Surrogate-model predictions for materials that may not exist:

Calculations on a ZnSnF6(01-12) (R-3)/La(111) (Fm-3m) junction with ML-r²SCAN+rVV10 (remark: this method failed a lab check) yield a work of separation per unit area of 4.29 J/m².
Calculations on a HfO2(110) (Fm-3m)/Ge(111) (Fd-3m) junction with ML-r²SCAN+rVV10 (remark: this method failed a lab check) yield a work of separation per unit area of 1.13 J/m².
With ML-r²SCAN+rVV10, we obtain for a Ta(110) (Im-3m)/ScVO4(101) (I41/amd) junction (remark: this method failed a lab check) a work of separation per unit area of 2.21 J/m².
Calculations on Pm-3m NiAl(110) on F-43m AlP(110) with ML-r²SCAN+rVV10 (remark: this method failed a lab check) yield a work of separation per unit area of 1.66 J/m².
With ML-r²SCAN+rVV10, we obtain for a Pd3Te2(010) (Cmcm)/ZnCl2(010) (Pna21) junction (remark: this method failed a lab check) a work of separation per unit area of 0.61 J/m².
Calculations on a Hf3AlN(021) (Cmcm)/BiGaO3(001) (Pcca) junction with ML-r²SCAN+rVV10 (remark: this method failed a lab check) yield a work of separation per unit area of 2.89 J/m².
With ML-r²SCAN+rVV10, we obtain for a CdZnTe2(112) (P-4m2) [zincblende (110)]/MoSe2(0001) (P63/mmc) junction (remark: this method failed a lab check) a work of separation per unit area of 0.23 J/m².
With ML-r²SCAN+rVV10, we obtain for a PtGeSe(100) (Pca21)/Ba2HfS4(001) (I4/mmm) junction (remark: this method failed a lab check) a work of separation per unit area of 0.82 J/m².
With ML-r²SCAN+rVV10, we obtain for an Au(100) (Fm-3m)/ThGe(100) (Fm-3m) junction (remark: this method failed a lab check) a work of separation per unit area of 2.47 J/m².
With ML-r²SCAN+rVV10, we obtain for R-3m CaCN2(01-12) on P-3m1 SrZn2As2(0001) (remark: this method failed a lab check) a work of separation per unit area of 0.68 J/m².
Calculations on a NiAl(110) (Pm-3m)/YNiBi(110) (F-43m) junction with ML-r²SCAN+rVV10 (remark: this method failed a lab check) yield a work of separation per unit area of 2.25 J/m².
With ML-r²SCAN+rVV10, we obtain for a TaAs(103) (I41md)/MoTe2(0001) (P63/mmc) junction (remark: this method failed a lab check) a work of separation per unit area of 0.40 J/m².